* Y₅P₄O (I4): ML-r²SCAN volume 22 Å³/atom
* IrZnGe (P4/nmm): ML-r²SCAN reflectance (450 nm) 43 %